Compound; Space group; Case; Functional; Remark; Result
amorphous In47Ti35Al18 oxide; -; -; ML-r2SCAN; a learned potential made the glass; zero-frequency dielectric constant 18
orthorhombic EuAuGe; Pnma; neutral Au monovacancy (VAu), under gold-rich conditions; ML-r2SCAN; -; formation energy E_f 1.5 eV